Estimates, from a fitted model

A: SiSeS has an ML-estimated energy gap of 3.30 electron volts.
A: LiKSeO₄ has an ML-estimated C44 of 16.8 GPa.
A: RuMo₃ has an ML-estimated fusion temperature of 2166 K.
A: W7Ni has an ML-estimated formation energy of 0.05 eV/atom.
A: SiInAgS₄ has an ML-estimated volume per atom of 22 Å³/atom.
A: LiTc₀.₉₈Pb₀.₀₂O₇H₆ has an ML-estimated refractive index of 1.78.
A: caesium magnesium fluoride (CsMgF₃) has an ML-estimated thermal conductivity κ of 9 W/(m K).
A: Ag0.25Rb0.75CdCl3 has an ML-estimated energy gap of 4.10 electron volts.
A: Cr₂Ba₃SO₉ has an ML-estimated ion-clamped dielectric constant of 3.62.
A: FeP₃SN₈ has an ML-estimated Young's modulus E of 67 GPa.
A: ZnSm₀.₁₆Sb₁.₈₄Te₄ (space group R3̄m, no. 166) has an ML-estimated ion-clamped dielectric constant of 19.6.
A: Na₄AsBrO₄ has an ML-estimated formation energy of -1.85 eV/atom.
A: sodium hexafluorostannate(IV) (Na₂SnF₆) has an ML-estimated formation energy of -2.91 eV/atom.
A: Sm₃SNTe₂ has an ML-estimated energy gap of 1.46 electron volts.
A: ZrBa₂S₆ (P4₂/nmc, no. 137) has an ML-estimated lattice constant a of 6.43 Å.
A: Al₂GeO₄ has an ML-estimated bulk modulus B of 86 GPa.